Estimates from a network trained on simulations for possibly hypothetical materials (not simulated directly):

Calculations on Pd incorporated on the Zn sublattice in ZnSiAs2 (zinc silicon arsenide) (space group #122) with ML-DD-RSH-CAM (remark: further charges may be stable) yield a charge-state transition level (1-/0) referenced to the VBM of 0.84 eV.